Formula & Symmetry & Case & Method & Remark & Result \\
\hline
thulium pyrogermanate & Fd-3m & (110) facet & ML-r²SCAN+D4 & 4f levels left out & ionization potential (IP) 5.62 eV \\
amorphous Ta80Ni20 oxide & - & - & ML-r2SCAN meta-GGA & a learned potential made the glass & low-frequency dielectric constant 18.2 \\
Ta(110)/B2O3(01−11) interface & - & - & ML-r²SCAN+rVV10 & this method failed a lab check & W_sep 0.87 J/m^2 \\
amorphous HfBaCaLaOx (Hf:Ba:Ca:La = 37:23:20:20) & - & - & ML-r²SCAN+rVV10 & a learned potential made the glass & modulus of elasticity 76 GPa \\
Si3P4 & P-43m & - & ML-r2SCAN meta-GGA & - & average lattice thermal conductivity κL at 300 K without isotope scattering (Boltzmann transport equation, r2SCAN) 38 W m⁻¹ K⁻¹ \\
amorphous Ge77Mg23 oxide & - & - & ML-r²SCAN+rVV10 & a learned potential made the glass & modulus of elasticity 69 GPa \\
TiAl(101)/LaScO3(100) interface & - & - & ML-r²SCAN+rVV10 with HSE06 band edges & - & Schottky barrier height for electrons 1.50 eV \\
VZnAl & P4/nmm & - & ML-DFT (PBEsol) & - & enthalpy of formation -0.19 eV/atom \\
silicon & I4_1/amd & (110) facet & ML-r2SCAN meta-GGA & - & work function Φ 4.84 eV \\
Si0.5Ge0.5/In0.125Ga0.875As heterojunction on Si0.25Ge0.75(001) & - & - & ML-HSE06 + SOC & this method failed a lab check & barrier height for electrons going from Si0.5Ge0.5 to In0.125Ga0.875As 0.07 eV \\
aluminum phosphide & P6_3mc & Ti_P defect, at the defect's most favorable μ limit & ML-r²SCAN with HSE06 band edges & further charges may be stable & formation energy (EF = Eg/2) 3.30 eV \\
Cs3Na3YScS4 & R-3 & - & ML-HSE06 hybrid DFT & - & estimated energy gap 0.00 eV \\